Crystal & Symmetry & System & Theory & Remark & Result \\
\hline
amorphous 55Al$_{2}$O$_{3}$-21.7SiO$_{2}$-15.5MgO-7.8TiO$_{2}$ (mol%) & - & - & ML-r2SCAN & a learned potential made the glass & energy of formation -3.07 eV/atom \\
ScCl (scandium(I) chloride) & No. 166 & - & ML-r²SCAN+rVV10 & - & Drude plasma energy ħΩ_p 1.28 eV \\
Ba$_{2}$Mn(BO$_{3}$)$_{2}$ & No. 166 & - & ML-HSE06 & - & high-frequency relative permittivity 3.29 \\
V$_{3}$CoNi$_{4}$ intermetallic & No. 139 & - & ML-r2SCAN & - & bulk resistivity at room temperature 34.4 uOhm cm \\
KNbO$_{3}$/SrHf$_{x}$Ge$_{1-x}$O$_{3}$ (x = 0.25) interface, (001) orientation, at the in-plane lattice constant of Ba$_{0.5}$Ca$_{0.5}$TiO$_{3}$ & - & - & an ML model of a dielectric-dependent hybrid+SOC & this method failed a lab check & valence band offset (first layer relative to the second layer) -0.04 eV \\
F$\bar{4}$3m ZnS (110) on Pm$\bar{3}$m BaZrO$_{3}$ (110), lattice match 2 & - & - & ML-r²SCAN+rVV10 & this method failed a lab check & work of separation (WoS) 1.15 J m⁻² \\
Hf5Mo3O19 & P-43m & - & ML-r²SCAN and HSE06 & - & static dielectric constant κ 14.9 \\
Pd2Sb5 & C2/c & (111) surface & ML-r²SCAN+rVV10 & - & work function Φ 4.56 eV \\
In$_{3}$Pd–a-HfSiO$_{4}$ interface & - & - & ML-r2SCAN & a learned potential made the glass; this method failed a lab check & metal gate effective work function 4.23 eV \\
KLi$_{7}$Gd$_{4}$O$_{13}$ (potassium lithium gadolinium oxide) & No. 60 & - & ML-r2SCAN & - & static dielectric constant κ 13.5 \\
Sm$_{2}$Pd$_{2}$O$_{7}$ (samarium palladium oxide) & No. 227 & - & ML-r2SCAN & - & compression modulus 197 GPa \\
Dy2AuZn16 & R3m & (10-11) surface & ML-r2SCAN & - & surface formation energy 1.23 J m⁻² \\
Li4TiO4 & Cmcm & Sb on Ti's site & ML-DD-RSH-CAM & further charges may be stable & (0/−) defect level above the top of the valence band 6.39 eV \\
amorphous 87.2ZrO$_{2}$-6.4Al$_{2}$O$_{3}$-6.4SiO$_{2}$ (mol%) & - & - & ML-r²SCAN+rVV10 & a learned potential made the glass & tensile modulus 137 GPa \\
CoRuP (cobalt ruthenium phosphide) & No. 62 & (001)-oriented surface & ML-RPBE & - & H adsorption energy (RPBE) -0.38 eV \\
Zn$_{3}$Bi$_{3}$P$_{2}$S$_{6}$F$_{9}$(10$\bar{1}$0) surface & No. 156 & from the bulk band edges & ML-HSE06 & - & E$_{vac}$ − E$_{VBM}$ 6.42 eV \\
a-SiO$_{2}$/a-HfO$_{2}$ heterostructure with a ternary oxide interlayer of 75 cation% U and 25 cation% Ti & - & - & ML-r2SCAN & a learned potential made the glass; this method failed a lab check; the HfO2 is largely crystalline & threshold-voltage change (ΔV$_{TH}$) -0.231 V \\
FeTaSbO$_{6}$ & No. 102 & - & ML-HSE06 & - & high-frequency relative permittivity 4.44 \\
TiO$_{2}$ (110) (rutile type)–Cu (001) interface & - & - & ML-r²SCAN+rVV10 & this method failed a lab check & interfacial cleavage energy 1.36 J m⁻² \\
Ag$_{16}$Te$_{3}$SeS$_{4}$O$_{16}$(110) surface & No. 99 & - & ML-r2SCAN & - & surface formation energy 0.40 J m⁻² \\
YPtZn$_{2}$ intermetallic & No. 139 & - & ML-r2SCAN & - & predicted E$_{gap}$ 0.00 eV \\
P2$_{1}$/c NdS$_{2}$ (100) grown on I4/mmm BaO$_{2}$ (001) & - & - & ML-r²SCAN+rVV10 with HSE06 band edges & 4f levels left out & valence band offset (film relative to the substrate) 0.59 eV \\
lithium niobate-type LiTaO$_{3}$ (10$\bar{1}$0)–Co (0001) interface & - & - & ML-r²SCAN+rVV10 & this method failed a lab check & interfacial cleavage energy 1.23 J m⁻² \\
Y5W4Ge10 & P4/mbm & (210) surface & ML-r2SCAN & - & surface formation energy 1.52 J m⁻² \\